Task: estimate the ML-r2SCAN result for the (100) surface of Pt2HfGe in Cmcm.
Answer: adsorption energy of C by r2SCAN 2.71 eV

Task: estimate the ML-HSE06 + spin-orbit coupling result for GaAs/GaAs<sub>0.25</sub>P<sub>0.75</sub> on InP(001) (remark: this method failed a lab check).
Answer: hole barrier from the first layer into the second 0.14 eV

Q: What does ML-r2SCAN give for a WGa gate electrode on ZrO<sub>2</sub> (remark: a learned potential made the glass; this method failed a lab check)?
A: The effective work function is 4.03 eV.

Task: estimate the ML-r2SCAN+rVV10 result for amorphous 53In<sub>2</sub>O<sub>3</sub>–47Ta<sub>2</sub>O<sub>5</sub> (mol%) (remark: a learned potential made the glass).
Answer: Young's modulus 101 GPa

Q: What does ML-r2SCAN give for amorphous Hf77Mg14Ti9 oxide (remark: a learned potential made the glass)?
A: The static dielectric constant is 19.2.

Task: estimate the ML-r2SCAN+rVV10 result for the BaCdBr<sub>3</sub>Cl (101) surface in #17.
Answer: ionization potential 7.01 eV

Task: estimate the ML-r2SCAN result for Er(SO<sub>4</sub>)(OH) in #14 (remark: without LO-TO splitting).
Answer: top optical phonon 3775 cm⁻¹

Q: What does ML-r2SCAN+rVV10 with HSE06 band edges give for a sodium monovacancy (VNa) in Na<sub>2</sub>LiYIn<sub>2</sub>S<sub>6</sub> in #12 (remark: further charges may be stable)?
A: The transition level above valence band (+1/0) is 0.46 eV.

Task: estimate the ML-r2SCAN+rVV10 result for amorphous Sc54La46 oxide (remark: a learned potential made the glass).
Answer: formation energy -3.75 eV/atom

Task: estimate the ML-HSE06 on a learned potential's paths result for tellurium diffusion via vacancies in Sc<sub>2</sub>Te<sub>3</sub> in #70 (ion charge: -2, path: the easiest).
Answer: migration barrier 1.67 eV

Task: estimate the ML-r2SCAN+rVV10 with HSE06 band edges result for cubic ScF<sub>3</sub> (100) on cubic NaF (100).
Answer: valence offset (film less substrate) -1.42 eV

Q: What does ML-r2SCAN give for Ba<sub>4</sub>InVO<sub>8</sub> in #7?
A: The energy of formation is -2.76 eV per atom.

Task: estimate the ML model of a dielectric-dependent hybrid + spin-orbit coupling result for β-Al<sub>0.25</sub>In<sub>0.5</sub>Ga<sub>1.25</sub>O<sub>3</sub>/β-AlIn<sub>0.5</sub>Ga<sub>0.5</sub>O<sub>3</sub> on β-Ga<sub>2</sub>O<sub>3</sub>(001) (remark: this method failed a lab check).
Answer: electron barrier from the first layer into the second 0.32 eV

Q: What does ML-r2SCAN give for a ScAs/β-Ga<sub>2</sub>O<sub>3</sub> (100) Schottky junction?
A: The interface energy is -2.38 J/m².

Q: What does ML-r2SCAN give for the (100) surface of LuHfF7 in P21/c?
A: The ionization potential is 10.13 eV.

Task: estimate the ML-r2SCAN result for amorphous Fe80Al10P10 oxide (remark: a learned potential made the glass).
Answer: static dielectric constant 12.4